Rough figures, taken from calculations and perturbed at random

approximate DFT-HSE06 gives a complex of Si substituting for Sc and a vacant O site in cubic scandia [Ia-3] a binding energy E_b (positive if bound) for (Si_Sc-Va_O)⁻¹ formed from Si_Sc⁻¹ + Va_O⁰ of 1.17 eV.
approximate DFT-HSE06 gives a complex of Mg substituting for Si and Mg substituting for Si in 4H-silicon carbide (remark: Mg_Si–Mg_Si can rearrange into a lower defect) a binding energy E_b (positive if bound) for (Mg_Si-Mg_Si)⁻³ formed from Mg_Si⁻² + Mg_Si⁻¹ of -0.25 eV.
approximate DFT-HSE06 predicts that B on Ge's site next to N on Ge's site in diamond-cubic Ge [Fd-3m] has a binding energy E_b (positive if bound) for E_F at the VBM of 0.05 eV.
approximate DFT-HSE06 predicts that a complex of Sn substituting for Ga and the N self-interstitial in alpha-gallium nitride has a (0/+1) thermodynamic transition level above the valence band edge of 1.67 eV.